Estimated by a model fitted to DFT

Compound, Functional, Remark, Work of separation [J/m²]
RuO2 (101) deposited on NdAlO3 (10-11), ML-estimated r2SCAN+rVV10, this method failed a lab check: work of separation, 1.39
CaAg (010) deposited on PtSn2 (111), ML-estimated r2SCAN+rVV10, -, 1.69
Cmcm CaAg(010) on Fd-3m ScNi2(110), ML-estimated r2SCAN+rVV10, -, 2.15
CoSi (111) deposited on ScCl3 (0001), ML-estimated r2SCAN+rVV10, this method failed a lab check: work of separation, 0.89
AcH2 (111) deposited on Pt (111), ML-estimated r2SCAN+rVV10, -, 3.66
Rh2P (110) deposited on Ni2Si (101), ML-estimated r2SCAN+rVV10, -, 3.63
Pnma SrH2(100) on F-43m AlP(110), ML-estimated r2SCAN+rVV10, -, 1.34
Ni3Se2 (10-11) deposited on CuFeO2 (01-12), ML-estimated r2SCAN+rVV10, this method failed a lab check: work of separation, 0.8
Te (10-10) deposited on ZnRh2O4 (110), ML-estimated r2SCAN+rVV10, -, 1.69
Pnnm OsP2(001) on Pn-3m Cu2O(111), ML-estimated r2SCAN+rVV10, -, 2.17
CuAu (001) deposited on BaCu2O2 (001), ML-estimated r2SCAN+rVV10, this method failed a lab check: work of separation, 1.74
Pm-3m Sc3InN(100) on I41/amd Mo2N(001), ML-estimated r2SCAN+rVV10, -, 4.42
Al (001)/Li2SiO3 (100) (lithium metasilicate structure), ML-estimated r2SCAN+rVV10, this method failed a lab check: a work of adhesion's change between two substrates, 0.47
Mo5Si3 (100) deposited on LuVO4 (110), ML-estimated r2SCAN+rVV10, this method failed a lab check: work of separation, 1.13
R-3c LaCuO3(01-12) on I4/mcm AgAuF4(100), ML-estimated r2SCAN+rVV10, this method failed a lab check: work of separation, 1.73
HfW2 (111) deposited on YIr2 (111), ML-estimated r2SCAN+rVV10, -, 6.45
P42/mnm Bi2MgO6(110) on F-43m ZnS(110), ML-estimated r2SCAN+rVV10, -, 1.36
RbLaO2 (10-14) deposited on hexagonal GaN (11-20), ML-estimated r2SCAN+rVV10, -, 1.58
Dy (0001) deposited on LaRh2 (111), ML-estimated r2SCAN+rVV10, -, 2.83
Im-3m Cs(100) on Imm2 Cu2GeTe3(010), ML-estimated r2SCAN+rVV10, -, 1.36
CoSn (0001) deposited on PrMg2 (100), ML-estimated r2SCAN+rVV10, -, 3.01
Li (110)/Sr-terminated SrHfO3 (010) (orthorhombic perovskite structure), ML-estimated r2SCAN+rVV10, this method failed a lab check: a work of adhesion's change between two substrates, 0.96
Fm-3m Ni(100) on P6/mmm HfB2(11-20), ML-estimated r2SCAN+rVV10, -, 4.34
Ti5Se4 (100) deposited on Ta3Al2C (110), ML-estimated r2SCAN+rVV10, -, 1.54